Estimated by a model fitted to DFT

monoclinic HfO2 [P21/c], arsenic in place of one oxygen atom paired with strontium in place of one hafnium atom
functional: surrogate HSE06
binding energy with the Fermi level at the conduction band's bottom: -0.32 eV

diamond cubic Si [Fd-3m], nearest-neighbour configuration of Ni at an interstitial site and one K atom in an interstitial position
functional: surrogate HSE06
binding energy of the neutral pair: 0.04 eV

Cu2O [Pn-3m], K migration by the interstitial mechanism, cuprite, charge +1
functional: ML-estimated r2SCAN
long-range migration barrier: 0.25 eV

zinc-blende GaAs, C substituting for Ga next to Sc substituting for Ga
functional: ML-estimated HSE06
neutral binding energy: 0.24 eV

zinc-blende ZnTe, Cu on Zn's site next to In on Zn's site
functional: ML-HSE06
remark: shallow levels aren't counted
(+1/0) level measured from the valence band maximum: 0.04 eV

α-Al2O3, one Sn atom in place of a host Al atom immediately neighbouring the Sr-on-Al substitution
functional: ML-estimated HSE06
binding energy in the neutral charge state: 5.43 eV

quartz-type GeO2, first-neighbour pair formed by the Y_Ge substitutional defect and a single Ba atom replacing Ge
functional: ML-predicted HSE06
remark: shallow levels aren't counted
ε(-1/-2) above the valence band maximum: 3.31 eV

diamond, Ag interstitial in the +1 charge state
functional: ML-predicted HSE06
long-range migration barrier: 2.38 eV

fluorite CaF2, Ti occupying one Ca site and the N_i defect side by side
functional: ML-estimated HSE06
stabilization energy of the pair in Ti_Ca(+2) + N_i(+1) → Ti_Ca–N_i(+3): -0.2 eV

monoclinic ZrO2, C_O-Cl_i pair
functional: ML-estimated HSE06
binding energy in the neutral charge state: 1.63 eV

wurtzite GaN, complex of F at a N site and Te on the N site
functional: estimated HSE06
binding energy for E_F pinned at the valence band's top: -0.74 eV

A-type La2O3, nearest-neighbour configuration of substitutional Y on the La site and the C_O substitutional defect
functional: ML-HSE06
remark: shallow levels aren't counted
location of ε(+6/+4) above the valence band edge: 2.51 eV

2H-AlN, Be_Al-C_i pair
functional: ML-HSE06
binding energy when E_F lies at the conduction band's bottom: -0.6 eV

bixbyite In2O3, Mo on In's site next to interstitial Be
functional: estimated HSE06
neutral binding energy: -0.29 eV

CdTe [F-43m], Zr on interstitial sites [+3], zinc-blende
functional: estimated r2SCAN
migration energy: 1.29 eV

zinc-blende InP [F-43m], C on P's site next to interstitial Mn
functional: estimated HSE06
charge-neutral pair binding energy: 1.75 eV

β-Ga2O3, first-neighbour pair formed by the O interstitial and a single C interstitial
functional: ML-estimated HSE06
binding energy for all-neutral constituents: 2.39 eV

zinc blende gallium antimonide, complex formed by a Ti atom occupying a Ga lattice site and an interstitial vanadium atom
functional: ML-predicted HSE06
remark: shallow levels aren't counted
(1+/0) defect level above the top of the valence band: 0.65 eV

rhombohedral LaAlO3 [R-3c], 1NN complex of substitutional As on the O site with W on the La sublattice
functional: estimated HSE06
binding energy of the +2 complex: 1.75 eV

zircon-type ZrSiO4, substitutional silver on the silicon sublattice paired with a Cr_i interstitial
functional: surrogate HSE06
remark: shallow levels aren't counted
transition level above valence band (0/-1): 2.55 eV

zircon-type HfSiO4, Ga on Si's site next to interstitial C
functional: surrogate HSE06
remark: shallow levels aren't counted
(-3/-4) level measured from the valence band maximum: 7.2 eV

ZrN, B_i, rock-salt
functional: surrogate r2SCAN
migration enthalpy: 1.72 eV

4H-SiC, sulfur at a silicon site paired with tungsten on the silicon site
functional: surrogate HSE06
remark: shallow levels aren't counted
+4/+3 transition level relative to the CBM (downward): 3.06 eV

α-quartz SiO2, Li interstitial immediately neighbouring one Ga atom in place of a host O atom
functional: surrogate HSE06
binding energy (attraction positive) for Ga_O(+3) + Li_i(+1) → Ga_O–Li_i(+4): -1.53 eV

cubic BN, P on N's site next to interstitial F
functional: estimated HSE06
neutral binding energy: 1.02 eV

wurtzite BeO [P63mc], 1NN complex of substitutional As on the Be site with the Na-on-Be substitution
functional: surrogate HSE06
binding energy of the +2 complex: 1.81 eV

zinc-blende ZnS, Mo occupying one Zn site directly beside Al substituting for Zn
functional: ML-predicted HSE06
remark: shallow levels aren't counted
transition level above valence band (+2/+1): 1.44 eV

HfZrO4 [Pc], La-on-Hf substitution as a nearest neighbour of the As_Zr substitutional defect, an ordered alloy
functional: estimated HSE06
binding energy of the pair in charge state 0: 0.62 eV

bulk 2H-WSe2, K on W's site next to Se on W's site
functional: ML-predicted HSE06
neutral-state association energy: 1.12 eV

sinoite (Si2N2O), Ag_Si-Ti_Si complex
functional: estimated HSE06
remark: shallow levels aren't counted
E(-2/-3) − E_VBM: 3.47 eV

crystalline InGaZnO4, with Ga and Zn ordered in rows, diffusing As interstitials with charge +5
functional: surrogate HSE06
activation energy for migration: 1.97 eV

fluorite CeO2, Li_Ce substitution next to a vacant O site
functional: ML-HSE06
remark: shallow levels aren't counted
0/-1 level, VBM-referenced: 1.27 eV